Machine-learning estimates, not calculations

At the ML-predicted r2SCAN+rVV10 level, a Cu2CdSiTe4(103) [I-42m]/LiO(0001) [P63/mmc] junction shows a work of interfacial separation of 0.52 J/m2.
According to ML-predicted r2SCAN+rVV10, a HgPo(110) [Fm-3m]/BaAg2(011) [Imma] junction has a work of interfacial separation of 1.6 J/m2.
According to ML-predicted r2SCAN+rVV10, Fd-3m YIr2(100) on P63/mmc Sm(0001) has a work of interfacial separation of 3.56 J/m2.
At the ML-predicted r2SCAN+rVV10 level, the Pt(111)/MoSi2(101) interface (remark: this method has passed no lab check, and failed one on pairs that react) shows a work of separation (WoS) of 4.53 J/m2.
At the ML-predicted r2SCAN+rVV10 level, an Ag2F(10-10) [P-3m1]/Mo2N(100) [I41/amd] junction shows a work of interfacial separation of 2.12 J/m2.
According to ML-predicted r2SCAN+rVV10, P-6m2 WC(11-20) on P41212 TeO2(101) (remark: this method failed a lab check: work of separation) has a work of interfacial separation of 2.26 J/m2.
At the ML-predicted r2SCAN+rVV10 level, an AgGaSe2(101) [I-42d]/Ba3MgNb2O9(10-12) [P-3m1] junction shows a work of interfacial separation of 1.01 J/m2.
At the ML-predicted r2SCAN+rVV10 level, a Cu3Al(021) [Pmmn]/Ru4Si3(001) [Pnma] junction shows a work of interfacial separation of 4.05 J/m2.
At the ML-predicted r2SCAN+rVV10 level, a Ni3C(11-23) [R-3c]/YPt2(100) [Fd-3m] junction shows a work of interfacial separation of 3.19 J/m2.
At the ML-predicted r2SCAN+rVV10 level, a CaZrO3(010) [Pnma]/NdS2(010) [P21/c] junction shows a work of interfacial separation of 1.18 J/m2.
According to ML-predicted r2SCAN+rVV10, a FePt(100) [P4/mmm]/TaB2(10-11) [P6/mmm] junction has a work of interfacial separation of 3.7 J/m2.
According to ML-predicted r2SCAN+rVV10, a TeO2(110) [P41212]/BaCl2(001) [Pnma] junction has a work of interfacial separation of 0.55 J/m2.
According to ML-predicted r2SCAN+rVV10, C2/m Nb6C5(021) on Fm-3m Yb(100) has a work of interfacial separation of 2.26 J/m2.
At the ML-predicted r2SCAN+rVV10 level, a FePd(001) [P4/mmm]/Co3O4(100) [Fd-3m] junction (remark: this method failed a lab check: work of separation) shows a work of interfacial separation of 4.48 J/m2.
At the ML-predicted r2SCAN+rVV10 level, a SnTe(110) [Fm-3m]/SnSe(100) [Pnma] junction shows a work of interfacial separation of 0.41 J/m2.
According to ML-predicted r2SCAN+rVV10, a HfB2(10-11) [P6/mmm]/CoPt(100) [P4/mmm] junction has a work of interfacial separation of 4.21 J/m2.
At the ML-predicted r2SCAN+rVV10 level, P63/mmc GaSe(0001) on Fm-3m KBr(100) shows a work of interfacial separation of 0.2 J/m2.
According to ML-predicted r2SCAN+rVV10, a W(110) [Im-3m]/ErNiSb(110) [F-43m] junction (remark: this method failed a lab check: work of separation) has a work of interfacial separation of 3.57 J/m2.
According to ML-predicted r2SCAN+rVV10, a Hf5Ge3(10-10) [P63/mcm]/Ir2P(110) [Fm-3m] junction has a work of interfacial separation of 4.52 J/m2.
According to ML-predicted r2SCAN+rVV10, a TiSb2(112) [I4/mcm]/YH2(111) [Fm-3m] junction has a work of interfacial separation of 1.69 J/m2.
According to ML-predicted r2SCAN+rVV10, a Ga4GeO8(20-1) [C2/m]/InAs(111)A [F-43m] junction has a work of interfacial separation of 1.15 J/m2.
At the ML-predicted r2SCAN+rVV10 level, Fm-3m HfN(100) on Pm-3n Nb3Sn(110) shows a work of interfacial separation of 3.05 J/m2.
At the ML-predicted r2SCAN+rVV10 level, a CuGaSe2(101) [I-42d]/InP(110) [F-43m] junction shows a work of interfacial separation of 0.86 J/m2.
According to ML-predicted r2SCAN+rVV10, the Ta(110)/MgF2(100) interface (remark: this method failed a lab check: a work of adhesion's change between two substrates) has a work of separation (WoS) of 0.72 J/m2.